Surrogate-model predictions

{"formula": "Ni3P(110) [I-4]/ErSb(100) [Fm-3m] interface", "xc": "ML-r²SCAN+rVV10", "ideal work of separation (W_sep) [J/m^2]": 1.87}
{"formula": "TiSb2(112) [I4/mcm]/CaSc2O4(100) [Pnma] interface", "xc": "ML-r²SCAN+rVV10", "remark": "this method failed a lab check: work of separation", "ideal work of separation (W_sep) [J/m^2]": 0.94}
{"formula": "Mo2C(010) [Pbcn]/GaN(10-10) [P6_3mc] interface", "xc": "ML-r²SCAN+rVV10", "remark": "this method failed a lab check: work of separation", "ideal work of separation (W_sep) [J/m^2]": 3.18}
{"formula": "Ti(0001) on Sr-ended SrMoO3(001) (cubic perovskite structure)", "xc": "ML-r²SCAN+rVV10", "remark": "this method has passed no lab check, and failed one on pairs that react", "separation work [J/m^2]": 1.92}
{"formula": "R-3m Ti8C5(0001) on P21/m TaSe3(10-1)", "xc": "ML-r²SCAN+rVV10", "ideal work of separation (W_sep) [J/m^2]": 2.74}
{"formula": "AgAlTe2(101) [I-42d]/ZnSe(110) [F-43m] interface", "xc": "ML-r²SCAN+rVV10", "ideal work of separation (W_sep) [J/m^2]": 0.3}
{"formula": "WTe2(001) [Pmn2_1]/Cu2O(111) [Pn-3m] interface", "xc": "ML-r²SCAN+rVV10", "remark": "this method failed a lab check: work of separation", "ideal work of separation (W_sep) [J/m^2]": 0.54}
{"formula": "CuZn(110) on top of TiO2(001) (anatase type)", "xc": "ML-r²SCAN+rVV10", "remark": "this method failed a lab check: a work of adhesion's change between two substrates", "separation work [J/m^2]": 0.83}
{"formula": "SrTl(100) [Pm-3m]/IrO2(100) [P4_2/mnm] interface", "xc": "ML-r²SCAN+rVV10", "ideal work of separation (W_sep) [J/m^2]": 3.46}
{"formula": "P-6m2 ZrTe(10-11) on P63/mmc Co(10-10)", "xc": "ML-r²SCAN+rVV10", "ideal work of separation (W_sep) [J/m^2]": 3.11}
{"formula": "Cmcm ZrSi(010) on P-4m2 Ga2AsP(100) [zincblende (110)]", "xc": "ML-r²SCAN+rVV10", "remark": "this method failed a lab check: work of separation", "ideal work of separation (W_sep) [J/m^2]": 1.34}
{"formula": "Cu2O(111) [Pn-3m]/SrSe(100) [Fm-3m] interface", "xc": "ML-r²SCAN+rVV10", "ideal work of separation (W_sep) [J/m^2]": 1.11}
{"formula": "Ta2GaC(0001) [P6_3/mmc]/Pt2Si(112) [I4/mmm] interface", "xc": "ML-r²SCAN+rVV10", "ideal work of separation (W_sep) [J/m^2]": 4.63}
{"formula": "PdGa(100) [P2_13]/YNi2(100) [Fd-3m] interface", "xc": "ML-r²SCAN+rVV10", "ideal work of separation (W_sep) [J/m^2]": 3.26}
{"formula": "Rb2O(111) [Fm-3m]/Na2Se(111) [Fm-3m] interface", "xc": "ML-r²SCAN+rVV10", "ideal work of separation (W_sep) [J/m^2]": 0.7}
{"formula": "TiGe2(111) [Fddd]/Nb3B2(100) [P4/mbm] interface", "xc": "ML-r²SCAN+rVV10", "ideal work of separation (W_sep) [J/m^2]": 3.79}
{"formula": "Cu2GeTe3(101) [Imm2]/C(111) [Fd-3m] interface", "xc": "ML-r²SCAN+rVV10", "remark": "this method failed a lab check: work of separation", "ideal work of separation (W_sep) [J/m^2]": 2.75}
{"formula": "V3Si(100) [Pm-3n]/CsHgF3(110) [Pm-3m] interface", "xc": "ML-r²SCAN+rVV10", "remark": "this method failed a lab check: work of separation", "ideal work of separation (W_sep) [J/m^2]": 2.83}
{"formula": "TbTe(100) [Fm-3m]/LaPt2(100) [Fd-3m] interface", "xc": "ML-r²SCAN+rVV10", "ideal work of separation (W_sep) [J/m^2]": 1.57}
{"formula": "CuAl2(110) [I4/mcm]/Cu3Sn(001) [Pmmn] interface", "xc": "ML-r²SCAN+rVV10", "ideal work of separation (W_sep) [J/m^2]": 2.05}
{"formula": "Pd(100) [Fm-3m]/RbI(100) [Fm-3m] interface", "xc": "ML-r²SCAN+rVV10", "remark": "this method failed a lab check: work of separation", "ideal work of separation (W_sep) [J/m^2]": 0.74}
{"formula": "Au(001) on top of BaO-terminated cubic perovskite-type BaTiO3(001)", "xc": "ML-r²SCAN+rVV10", "remark": "this method failed a lab check: a work of adhesion's change between two substrates", "separation work [J/m^2]": 0.76}
{"formula": "P42/m PdS(110) on F-43m ScPtSb(110)", "xc": "ML-r²SCAN+rVV10", "ideal work of separation (W_sep) [J/m^2]": 1.55}
{"formula": "Fm-3m TaN(100) on R-3c TeO3(12-32)", "xc": "ML-r²SCAN+rVV10", "remark": "this method failed a lab check: work of separation", "ideal work of separation (W_sep) [J/m^2]": 5.27}
{"formula": "P63/mcm Y5Si3(10-10) on I4/mmm Mn2Au(001)", "xc": "ML-r²SCAN+rVV10", "ideal work of separation (W_sep) [J/m^2]": 2.77}
{"formula": "V2B3(010) [Cmcm]/GaSb(110) [F-43m] interface", "xc": "ML-r²SCAN+rVV10", "remark": "this method failed a lab check: work of separation", "ideal work of separation (W_sep) [J/m^2]": 2.8}
{"formula": "Ti2O3(01-12) [R-3c]/TiAl3(112) [I4/mmm] interface", "xc": "ML-r²SCAN+rVV10", "ideal work of separation (W_sep) [J/m^2]": 2.22}
{"formula": "NbAu2(10-10) [P6/mmm]/MoO3(100) [Pnma] interface", "xc": "ML-r²SCAN+rVV10", "remark": "this method failed a lab check: work of separation", "ideal work of separation (W_sep) [J/m^2]": 2.82}
{"formula": "SrRuO3(100) [Pnma]/Gd2BiO2(001) [I4/mmm] interface", "xc": "ML-r²SCAN+rVV10", "ideal work of separation (W_sep) [J/m^2]": 3.36}
{"formula": "Fm-3m Co2FeAl(111) on Fm-3m ZrC(100)", "xc": "ML-r²SCAN+rVV10", "ideal work of separation (W_sep) [J/m^2]": 3.49}
{"formula": "AgCuS(100) [Cmcm]/SrAgP(10-10) [P6_3/mmc] interface", "xc": "ML-r²SCAN+rVV10", "ideal work of separation (W_sep) [J/m^2]": 0.91}
{"formula": "Ho(10-11) [P6_3/mmc]/WB2(0001) [P6_3/mmc] interface", "xc": "ML-r²SCAN+rVV10", "ideal work of separation (W_sep) [J/m^2]": 3.93}